Estimates, from a fitted model

Columns: ML-estimated lattice parameter c [Å]; ML-estimated heat of formation [eV/atom]; ML-estimated H_V [GPa]
InSn2Tb2 [P4/mbm] 4.43 -0.74 2.51
CeTe$_2$SbO [P4/nmm] 13.2 -1.56 2.05
Zn$_4$GePB$_2$ [I4/mcm] 11.4 -0.10 6.6
Yb7.2Ba0.8In3 [R-3c] 12.3 -0.40 1.18
CrK$_3$F$_6$ [I4$_1$/a] 9.4 -3.09 2.10
Ge$_2$Tm$_2$Se$_5$ [P-3m1] 13.1 -1.22 2.03
Tm$_{12}$Fe$_{2.53}$Pb$_{2.47}$ [I4/mmm] 8.0 -0.36 2.81
Mn$_{1.8}$Ni$_{0.96}$Pt$_{0.24}$Sb$_{0.95}$P$_{0.05}$ [I-4] 8.0 -0.30 4.18
Ba$_{0.83}$Sr$_{0.17}$MoO$_4$ [I4$_1$/a] 13.1 -2.67 3.19
HfCl$_3$ [P-31c] 8.7 -1.96 1.77
Ni$_6$MgGe$_6$ [P6/mmm] 7.0 -0.32 7.0
Y$_{0.784}$Lu$_{0.1842}$La$_{0.0118}$Bi$_{0.02}$VO$_4$ [I4$_1$/amd] 6.5 -3.16 6.8
Ga$_{10}$V$_3$Nd$_{16}$ [P-62m] 7.4 -0.50 3.22
PdMnYSi$_2$ [I4/mmm] 10.4 -0.79 6.7
SmNiSbS [P4/nmm] 10.7 -1.19 3.66
AgK$_5$As$_2$ [P6$_3$/mmc] 18.6 -0.46 0.99